# Neural-network predictions for known or invented materials (not calculations)

formula  method  remark  n-type SBH [eV]
Yb3Si5 deposited on GaN(0001)  ML-r2SCAN with HSE06 band edges  this method failed a lab check  0.9
TaRh3 deposited on O-terminated diamond(100)  ML-r2SCAN with HSE06 band edges  this method failed a lab check  3.2